At the ML-r2SCAN with hybrid band edges level, amorphous Ca0.9Al0.1O1.05 on monolayer MoSe2 (remark: a learned potential made the glass; this method failed a lab check) shows a conduction-band edge of Ca0.9Al0.1O1.05 above that of MoSe2 of 2.88 eV.
At the ML-r2SCAN with hybrid band edges level, the a-Al0.6Ta0.4O1.63N0.18/1L MoSe2 interface (remark: a learned potential made the glass; this method failed a lab check) shows a conduction-band edge of Al0.6Ta0.4O1.63N0.18 above that of MoSe2 of 1.12 eV.
According to ML-r2SCAN with hybrid band edges, the a-Si0.8Zr0.2O2/Si interface (remark: a learned potential made the glass; this method failed a lab check) has a conduction-band edge of Si0.8Zr0.2O2 above that of Si of 2.59 eV.
At the ML-r2SCAN with hybrid band edges level, amorphous Be2Ga2O5 on GaN (remark: a learned potential made the glass; this method failed a lab check) shows a conduction-band edge of Be2Ga2O5 above that of GaN of 1.35 eV.